Estimated by a model fitted to DFT

* P4/mmm PdHg(101) grown on C2/c BiVO₄(111̄): ML-estimated r2SCAN+rVV10 (remark: this method failed a lab check: work of separation) work of separation 0.69 J/m²
* Ta-ended Ta₂B(001) with a Pt(111) overlayer: ML-estimated r2SCAN+rVV10 (remark: this method has passed no lab check, and failed one on pairs that react) work of separation 6.01 J/m²
* Pm3̄m TmAu(110) grown on P6/mmm TaB₂(101̄1): ML-estimated r2SCAN+rVV10 work of separation 2.7 J/m²
* I4/mmm Ba₂ZrO₄(001) grown on P6₃/mmc YCuO₂(112̄0): ML-estimated r2SCAN+rVV10 work of separation 1.36 J/m²
* P6₃/mmc AuSn(101̄1) grown on P6₃/mmc Cd(0001): ML-estimated r2SCAN+rVV10 work of separation 1.31 J/m²
* P6₃/mmc Mg(101̄0) grown on P6₃/mmc Os(101̄1): ML-estimated r2SCAN+rVV10 work of separation 3.48 J/m²
* Pm-3m PdCu3(110) on Fm-3m Co2FeAl(100): ML-estimated r2SCAN+rVV10 work of separation 3.3 J/m²
* Pm3̄m YPt₃(110) grown on P6₃/mmc K₃Sb(0001): ML-estimated r2SCAN+rVV10 (remark: this method failed a lab check: work of separation) work of separation 1.46 J/m²
* Fm3̄m Al(100) grown on Pnnm PtGe₂(101): ML-estimated r2SCAN+rVV10 work of separation 2.27 J/m²
* Pm3̄m NbRh₃(100) grown on P6₃/mmc Co(0001): ML-estimated r2SCAN+rVV10 work of separation 4.85 J/m²
* Fm3̄m Cu(100) grown on P3̄m1 La₂O₂Se(011̄1): ML-estimated r2SCAN+rVV10 (remark: this method failed a lab check: work of separation) work of separation 1.13 J/m²
* Pnma GeSe(100) grown on Fm3̄m K₂PtCl₆(111): ML-estimated r2SCAN+rVV10 work of separation 0.27 J/m²
* Pnma NiGe(011) grown on Pm3̄n Nb₃Au(100): ML-estimated r2SCAN+rVV10 work of separation 3.78 J/m²
* Cmcm ZrSi2(010) on P63/mmc Ru(10-10): ML-estimated r2SCAN+rVV10 work of separation 5.34 J/m²
* P4/mbm V₃B₂(100) grown on Fm3̄m NaBr(100): ML-estimated r2SCAN+rVV10 (remark: this method failed a lab check: work of separation) work of separation 0.97 J/m²
* P4/nmm CaHBr(001) grown on P3̄1m BaSb₂O₆(101̄2): ML-estimated r2SCAN+rVV10 work of separation 0.46 J/m²
* P4/mcc NbTe₄(100) grown on P6₃mc CdSe(101̄0): ML-estimated r2SCAN+rVV10 (remark: this method failed a lab check: work of separation) work of separation 0.35 J/m²
* P6₃/mmc Ru(101̄0) grown on F4̄3m BP(110): ML-estimated r2SCAN+rVV10 (remark: this method failed a lab check: work of separation) work of separation 3.75 J/m²
* P6/mmm YSi₂(101̄0) grown on I4/mmm Cs₂HgO₂(001): ML-estimated r2SCAN+rVV10 (remark: this method failed a lab check: work of separation) work of separation 0.36 J/m²
* Pnma CoB(001) grown on Pn3̄m Cu₂O(111): ML-estimated r2SCAN+rVV10 (remark: this method failed a lab check: work of separation) work of separation 2.88 J/m²
* P63/mmc Ti(0001) on Pm-3m PrHg(111): ML-estimated r2SCAN+rVV10 work of separation 2.53 J/m²
* MgWO₄(1̄11) with a Nb(110) overlayer: ML-estimated r2SCAN+rVV10 (remark: this method failed a lab check: a work of adhesion's change between two substrates) work of separation 2.12 J/m²
* Fm3̄m YP(100) grown on Immm LiC(101): ML-estimated r2SCAN+rVV10 (remark: this method failed a lab check: work of separation) work of separation 0.65 J/m²
* Pm3̄m TmAu(110) grown on I4̄2m Zr₃GeO₈(001): ML-estimated r2SCAN+rVV10 (remark: this method failed a lab check: work of separation) work of separation 2.41 J/m²
* Im3̄m K(110) grown on R3̄m B₆As(101̄1): ML-estimated r2SCAN+rVV10 (remark: this method failed a lab check: work of separation) work of separation 1.28 J/m²
* P63/mcm Zr5Ge3(0001) on Cmcm NiB(111): ML-estimated r2SCAN+rVV10 work of separation 3 J/m²
* P6₃/mmc NbSe₂(0001) grown on P2₁/m TaSe₃(101̄): ML-estimated r2SCAN+rVV10 work of separation 0.26 J/m²
* P3̄m1 SiTe₂(0001) grown on F4̄3m ScPtSb(110): ML-estimated r2SCAN+rVV10 (remark: this method failed a lab check: work of separation) work of separation 0.94 J/m²
* Fm3̄m TiN(100) grown on I4/mcm Zr₂Si(211): ML-estimated r2SCAN+rVV10 work of separation 2.36 J/m²
* Pm-3m ScPd3(111) on R-3 ZnPdF6(01-12): ML-estimated r2SCAN+rVV10 (remark: this method failed a lab check: work of separation) work of separation 3.87 J/m²
* P4₂/mnm IrO₂(101) grown on P4/mmm CoPt(001): ML-estimated r2SCAN+rVV10 work of separation 3.61 J/m²
* P21/m Nb2Se3(10-1) on Pm-3m SrHg(100): ML-estimated r2SCAN+rVV10 work of separation 1.51 J/m²